Q: What does ML-r²SCAN give for Ir3Sb on amorphous HfO2 (remark: a learned potential made the glass)?
A: The work of separation with slabs frozen at the interface geometry is 0.63 J m⁻².

Task: estimate the ML-r²SCAN result for crystalline TaLaN2 on amorphous ZrO2 (remark: a learned potential made the glass).
Answer: work of separation with slabs frozen at the interface geometry 2.41 J m⁻²

Task: estimate the ML-r²SCAN result for crystalline Cr3Nb in contact with a-SiO2 (remark: a learned potential made the glass).
Answer: work of separation with slabs frozen at the interface geometry 2.40 J m⁻²

Q: What does ML-r²SCAN give for crystalline Sc3Os in contact with a-Al2O3 (remark: a learned potential made the glass)?
A: The work of separation with slabs frozen at the interface geometry is 4.30 J m⁻².

Q: What does ML-r²SCAN give for crystalline PdTa in contact with a-ZrO2 (remark: a learned potential made the glass)?
A: The work of separation with slabs frozen at the interface geometry is 3.29 J m⁻².

Q: What does ML-r²SCAN give for AuZr on amorphous HfO2 (remark: a learned potential made the glass)?
A: The work of separation with slabs frozen at the interface geometry is 3.03 J m⁻².

Task: estimate the ML-r²SCAN result for MnSc in contact with a-ZrO2 (remark: a learned potential made the glass).
Answer: work of separation with slabs frozen at the interface geometry 4.26 J m⁻²

Task: estimate the ML-r²SCAN result for crystalline Ru3Ta in contact with a-ZrO2, with 4.5 interfacial O atoms per nm² (remark: a learned potential made the glass).
Answer: work of separation with slabs frozen at the interface geometry 2.95 J m⁻²

Task: estimate the ML-r²SCAN result for Nb3Mg in contact with a-Al2O3 (remark: a learned potential made the glass).
Answer: work of separation with slabs frozen at the interface geometry 1.95 J m⁻²

Task: estimate the ML-r²SCAN result for TiOs in contact with a-ZrO2 (remark: a learned potential made the glass).
Answer: work of separation with slabs frozen at the interface geometry 3.72 J m⁻²

Q: What does ML-r²SCAN give for Co3Ru in contact with a-SiO2 (remark: a learned potential made the glass)?
A: The work of separation with slabs frozen at the interface geometry is 0.94 J m⁻².

Q: What does ML-r²SCAN give for largely disordered CuNb on amorphous ZrO2 with 7 O/nm² between them (remark: a learned potential made the glass)?
A: The work of separation with slabs frozen at the interface geometry is 3.36 J m⁻².